Estimates for ideal, clean interfaces

compound & theory & remark & work of interfacial separation [J/m2] \\
\hline
Pm-3m FeRh(100) grown on Pm-3m ThRh3(100) & ML-r2SCAN+rVV10 & - & 6.8 \\
Fm-3m Ir(111) grown on I4/m Nb4N5(001) & ML-r2SCAN+rVV10 & - & 3 \\
P63/mmc Ti3Al(0001) on P4/nmm LaOF(001) & ML-r2SCAN+rVV10 & this method failed a lab check: work of separation & 1.5 \\
P-43m Cu3NbS4(100) grown on P4/nmm LiOH(001) & ML-r2SCAN+rVV10 & - & 0.5 \\
P63/mmc Cd(10-10) grown on Pm-3m ThTe(110) & ML-r2SCAN+rVV10 & - & 1.3 \\
P-3m1 CaMg2N2(0001) grown on Fm-3m LiCl(100) & ML-r2SCAN+rVV10 & - & 0.4 \\
R-3m PtTe(0001) grown on C2/c ZnSiO3(110) & ML-r2SCAN+rVV10 & this method failed a lab check: work of separation & 0.4 \\
Pbcn Mo2C(101) grown on I-42d CuGaTe2(103) & ML-r2SCAN+rVV10 & this method failed a lab check: work of separation & 2.6 \\
I41/amd NbBO4(110) grown on Fm-3m PbSe(110) & ML-r2SCAN+rVV10 & - & 0.4 \\
F-43m ZnS(110) grown on P213 RuSi(110) & ML-r2SCAN+rVV10 & - & 1.2 \\
R3m GeTe(11-20) on R-3m CuGaO2(01-12) & ML-r2SCAN+rVV10 & - & 0.7 \\
I41md NbAs(101) on Fd-3m C(110) & ML-r2SCAN+rVV10 & this method failed a lab check: work of separation & 4.1 \\